Neither calculated nor measured, every value below is a machine-learned model's estimate of what the named method would find. Some random noise has been added.

Turning to a vacant site bordered by two C and two Zn in substitutional positions in diamond-cubic germanium, the surrogate DFT-HSE06 total association energy (energy released when the vacancy and all dopants come together, all species neutral) amounts to 2.17 eV.
As for the cobalt–nickel complex (Co$_{\mathrm{i}}$–Ni$_{\mathrm{i}}$) in zinc telluride, the binding energy of the complex (neutral defects, isolated defects minus complex) with surrogate DFT-HSE06 comes out at 1.41 eV.
For reference, the surrogate DFT-HSE06 pair binding energy (neutral charge states, negative if unbound) for ML MoSe2 containing the Ru adatom and Si occupying one Se site as nearest neighbours is 2.2 eV.
What does surrogate DFT-r2SCAN give for the impurity-modified work of separation of the Cu (111)-on-Zr-terminated ZrB2 (0001) interface carrying 4.9e14 atoms/cm² of C (remark: not checked against measurements)? 3.5 J m⁻².
The value we adopt for the surrogate DFT-HSE06 pairing energy (neutral pair from neutral constituents, positive = bound) of a pair made of a Nb interstitial and Si-site Mg (Nb_i–Mg_Si) in zinc-blende GeSi (compositionally ordered alloy) is 2.01 eV.
We consider In occupying one Si site located at the SiGe (110)/Co boundary (remark: an idealized interface), for which the surrogate DFT-r2SCAN bulk-to-interface segregation energy is -0.7 eV.
At the surrogate DFT-HSE06 level, the binding energy (positive if they attract) (between neutral defects) for the (Na_{Ge}–Au_{Si}) defect complex in zinc-blende SiGe (an ordered alloy) is 1.5 eV.
Q: What is the surrogate DFT-HSE06 binding energy of the complex for neutral pair from neutral constituents (isolated defects minus complex) for the Ru$_\text{i}$–Y$_\text{Ca}$ complex in cubic calcium fluoride? A: about 0.60 eV.
Question: For a defect pair of vanadium in an interstitial position and Nb in an interstitial position in fluorite CeO2, what is the complex binding energy (> 0 is attractive) for neutral pair from neutral constituents in surrogate DFT-HSE06? Answer: 0.5 eV.
The surrogate r2SCAN+rVV10 functional places the relaxed separation energy per unit area for an overlayer of Ag (111) on W-terminated WC (0001) with 9.8e14 H atoms per square centimetre at the buried interface (remark: this method has passed no lab check, and failed one on pairs that react) at 1.9 J m⁻².
The short answer is that the surrogate DFT-HSE06 pair binding energy for neutral pair from neutral constituents (energy released on pairing) for Al on Hf's site next to S on O's site in HfZrO4 (Pc, an ordered alloy) is about 1.33 eV.
For the complex binding energy for neutral defects (positive if bound) of the $\mathrm{Zn_{i}}$–$\mathrm{Cu_{Mo}}$ pair in 2H-MoS$_2$, surrogate DFT-HSE06 yields about 2.1 eV.
The entry for a Zr substitutional complexed with a B interstitial defect in silicon-I records the surrogate DFT-HSE06 binding energy for neutral pair from neutral constituents (energy cost of separating the pair) as about 3.5 eV.
This section concerns Mo-terminated Mo3Si (110) covered first with an amount of F equivalent to 0.38 ML and then with TiN (001) (remark: not checked against measurements), whose relaxed work of separation (cost per unit area of detaching the film, with the impurity on the more favourable face) in surrogate DFT-r2SCAN is 0.80 J m⁻².
At the surrogate r2SCAN+rVV10 level, the relaxed separation work (lower of the values for leaving the impurity on the film or on the substrate) for the Nb (110)/LaOCl (001) stack with an amount of Cr equivalent to 0.89 ML between the layers (remark: this method failed a lab check: a work of adhesion's change between two substrates) is 1.2 J m⁻².
For a defect pair of a tellurium-on-oxygen substitution and an arsenic-on-indium substitution in cubic In2O3, the surrogate DFT-HSE06 pairing energy (positive if bound) for neutral pair from neutral constituents is about 0.1 eV.
